A machine-learned model estimated all of the following values to approximate the stated functional; they are not calculations or measurements. Some random noise has been added.

For the relaxed separation work (lower of the values for leaving the impurity on the film or on the substrate) for Rh(111) on CaCO3(10-14) (calcite structure) with B impurities at 7.5e14 cm⁻² between them (remark: not checked against measurements), the ML-r2SCAN value is 0.5 J/m².
Modelling Sn(100) in contact with lithiophosphate-type Li3PO4(110) across an interface containing 3.5 atoms of N per square nanometre (remark: this method failed a lab check: a work of adhesion's change between two substrates) with ML-r2SCAN+rVV10, one finds that the work of separation after relaxation is 0.5 J/m2.
For a system consisting of the Ag(001)-on-Ga2O3(100) (β-gallia structure) interface carrying 4.3 atoms of Mn per square nanometre (remark: not checked against measurements), the ML-r2SCAN impurity-modified work of separation is 1.0 J/m2.
Q: What is the ML-r2SCAN work of separation after relaxation for Tl(0001) on B-ended W2B(001) (CuAl2 structure) with an amount of H equivalent to 1 ML where the two meet (remark: not checked against measurements)? A: 0.59 J/m².
Turning to La(111) on rock salt-type HfC(001) with an amount of O equivalent to 1.29 ML where the two meet (remark: not checked against measurements), the ML-r2SCAN relaxed work of adhesion amounts to 1.6 J/m².
In the ML-r2SCAN description of a layer of Ta(110) on a substrate of HfO2(-111) (baddeleyite structure) with 9.2e14 atoms/cm² of Mg sandwiched between them (remark: not checked against measurements), the work of separation is about 0.92 J/m².
Turning to baddeleyite-type HfO2(-111) covered first with F at 10.3 atoms per nm² and then with Au(111) (remark: not checked against measurements), the ML-r2SCAN relaxed work of separation (impurity left on the energetically preferred surface) amounts to 1.6 J/m².
For the relaxed interfacial work of separation for Mo-ended A15-type Mo3Si(110) coated with Hf(0001), with 3.0 atoms of O per square nanometre at the boundary (remark: not checked against measurements), the ML-r2SCAN value is 3.4 J/m2.
